A fitted model's guesses.

When the Si–GaAs0.6875Sb0.3125 heterointerface, (001) orientation, at the in-plane lattice constant of Ge is calculated with ML-HSE06+SOC, the estimated bandgap of the second layer is 0.9 eV.